Estimates for ideal, clean interfaces

F-43m SiC(110) on P63/mmc WSe2(0001)
functional: ML-estimated r2SCAN+rVV10
W_sep: 0.41 J/m²

rhombohedral TlBiS₂(101̄4)/chalcopyrite-type ZnSnSb₂(110) junction
functional: ML-estimated r2SCAN+rVV10
W_sep: 0.65 J/m²

β-Co(100)/TiO₂(101) [I4₁/amd] junction
functional: ML-estimated r2SCAN+rVV10
remark: this method failed a lab check: work of separation
W_sep: 1.52 J/m²

hexagonal CuS(0001)/cubic BP(100) junction
functional: ML-estimated r2SCAN+rVV10
remark: this method failed a lab check: work of separation
W_sep: 2.21 J/m²

Pnma BaCO3(001) on I4/mmm BaO2(110)
functional: ML-estimated r2SCAN+rVV10
W_sep: 0.53 J/m²

I-42d AgAlTe2(110) on R-3m KPrO2(10-14)
functional: ML-estimated r2SCAN+rVV10
W_sep: 0.56 J/m²

Fm-3m LaH2(110) on Pnma PtSi(011)
functional: ML-estimated r2SCAN+rVV10
W_sep: 2.28 J/m²

cubic HfC(100)/rhombohedral KSmS₂(101̄4) junction
functional: ML-estimated r2SCAN+rVV10
remark: this method failed a lab check: work of separation
W_sep: 0.63 J/m²

A15 Nb₃Te(111)/t-HfO₂(101) junction
functional: ML-estimated r2SCAN+rVV10
remark: this method failed a lab check: work of separation
W_sep: 1.98 J/m²

cubic TiRu(110)/tetragonal CoSn₂(100) junction
functional: ML-estimated r2SCAN+rVV10
W_sep: 2.61 J/m²

hexagonal Co(0001)/cubic CsF(110) junction
functional: ML-estimated r2SCAN+rVV10
remark: this method failed a lab check: work of separation
W_sep: 0.38 J/m²

orthorhombic YGe₃(010)/cubic GaP(100) junction
functional: ML-estimated r2SCAN+rVV10
remark: this method failed a lab check: work of separation
W_sep: 2.54 J/m²